Machine-learning estimates, not calculations

At the surrogate HSE06 level, a nearest-neighbor pair of Sb on the Ti site and Ga replacing an O atom in anatase TiO2 (space group I41/amd) shows a binding energy associated with Ga_O(+5) + Sb_Ti(+1) → Ga_O–Sb_Ti(+6) of -0.43 eV. At the ML-predicted HSE06 level, silver at an indium site next to yttrium substituting for zinc in InGaZnO4 (space group P2/m) (an ordered alloy) (remark: shallow levels aren't counted) shows a CBM-referenced depth of ε(+2/+1) of 2.94 eV. According to ML-estimated HSE06, a single As atom replacing In next to a vacant In site in ZB InP (remark: shallow levels aren't counted) has a thermodynamic charge transition level (+1/0) from the valence band of 0.26 eV. At the ML-estimated HSE06 level, Sb on the Zr sublattice and the Na-on-Zr substitution on neighbouring sites in baddeleyite (ZrO2) shows an association energy for Na_Zr(-1) + Sb_Zr(+1) + h⁺ → Na_Zr–Sb_Zr(+1) of 0.7 eV. At the ML-r2SCAN level, Fe(i) with charge +2 in Hf0.5Zr0.5O2 in hafnia's polar orthorhombic form, with Hf and Zr in alternate (001) planes shows a kinetic barrier to long-range diffusion of 2.17 eV. At the ML-predicted r2SCAN level, the -2 state of the Zn_C–V_C complex in SiC (4H) shows a diffusion barrier of 4.18 eV. At the ML-predicted HSE06 level, a phosphorus atom occupying an oxygen site next to an iron interstitial in sapphire (Al2O3) shows a binding energy (positive if they attract) (P_O(0) + Fe_i(+1) → P_O–Fe_i(+1)) of 1.86 eV. At the surrogate HSE06 level, interstitial O adjacent to W at a site normally held by Ge in diamond-cubic Ge (space group Fd-3m) (remark: shallow levels aren't counted) shows a location of ε(+2/+1) above the valence band edge of 0.4 eV. According to surrogate HSE06, the 1NN complex of one Sn atom in place of a host Si atom with Sn on the Si sublattice in α-quartz SiO2 (space group P3221) has a binding energy of the neutral pair of -0.15 eV. At the ML-HSE06 level, K at a site normally held by Mo with one W atom in place of a host Mo atom as its nearest neighbour in bulk 2H-MoS2 (remark: shallow levels aren't counted) shows an energy of the +1/0 transition above the valence band top of 0.03 eV. At the surrogate HSE06 level, interstitial K next to interstitial Li in zinc-blende GaAs (space group F-43m) shows a charge-neutral pair binding energy of -0.07 eV. At the ML-HSE06 level, substitutional Ge on the La site and the Se-on-O substitution side by side in hexagonal La2O3 (remark: shallow levels aren't counted) shows an energy of the +7/+5 transition above the valence band top of 0.47 eV. At the ML-predicted HSE06 level, tantalum at a strontium site beside a P_Sr substitution in tetragonal SrTiO3 (remark: shallow levels aren't counted) shows a transition level above valence band (+3/+2) of 2.96 eV. According to ML-r2SCAN, Hf on interstitial sites with charge +2 in Si (diamond-cubic) has an energy barrier for diffusion (excluding formation) of 1.92 eV. At the estimated r2SCAN level, mobile interstitial Nb [0] in ZnSe (space group F-43m) (zinc-blende) shows a long-range migration barrier of 1.17 eV. According to estimated HSE06, interstitial As atoms [-1] in zinc-blende ZnTe has a migration enthalpy of 0.63 eV. At the ML-HSE06 level, the Ni_Sn-S_O complex in rutile SnO2 shows a complex binding energy with E_F at the valence band's top of 2.73 eV. According to surrogate HSE06, a complex of selenium substituting for arsenic and a lithium atom at an interstitial site in zinc-blende BAs has a binding energy of the pair in charge state 0 of 0.85 eV. At the ML-predicted HSE06 level, the Na_W-K_i complex in bulk 2H-WS2 shows a complex binding energy with E_F at the conduction band's bottom of 1.53 eV. At the ML-HSE06 level, As migration by the interstitial mechanism in HfO2 (space group P21/c) (monoclinic, charge +5) shows a kinetic barrier to long-range diffusion of 2.92 eV. According to estimated HSE06, Si on Ga's site next to interstitial N in β-Ga2O3 has a binding energy (positive if they attract) (between neutral defects) of 1.99 eV. According to ML-predicted HSE06, F substituting for P as a nearest neighbour of Hf on the Ga sublattice in zinc-blende GaP (space group F-43m) has a binding energy in the neutral charge state of 1.53 eV. According to ML-predicted HSE06, a complex of substitutional Li on the Be site and Si substituting for Be at nearest-neighbour separation in wurtzite BeO (space group P63mc) (remark: shallow levels aren't counted) has a transition level below conduction band (-1/-3) of 0.66 eV. According to surrogate HSE06, a Sc_In substitution beside P at an In site in CuAu-type InGaAs2 (an ordered alloy) has a neutral binding energy of 0.15 eV.